Values estimated by a neural network for real and hypothetical materials (not calculations)

ML-DFT-r2SCAN gives monoclinic Ca4V2Ga3 (C2/m, No. 12) a resistivity times mean free path along worst axis of 96 ×10⁻¹⁶ Ω m².

ML-r²SCAN+rVV10 predicts that monoclinic Tl3TiCl7 (Cm, No. 8) has an electron density of states mass of 5.7 m_e.